These calculated values have been blurred a little, so none is exact

Hf0.5Zr0.5O2 in hafnia's polar orthorhombic form, with Hf and Zr in alternate (001) planes, nearest-neighbour configuration of Ga on the Hf sublattice and the Al_Zr substitutional defect by approximate HSE06 (remark: some electrons of Al_Zr–Ga_Hf(-4) may be the host's own; the host may rearrange around Al_Zr–Ga_Hf(-4); some electrons of Ga_Hf(-3) may be the host's own; the host may rearrange around Ga_Hf(-3)) → binding energy (positive if they attract) (Al_Zr(-1) + Ga_Hf(-3) → Al_Zr–Ga_Hf(-4)) -0.04 eV
m-HfO2, Zr occupying one Hf site directly beside the Lu-on-Hf substitution by approximate HSE06 → 0/-1 level, VBM-referenced 0.56 eV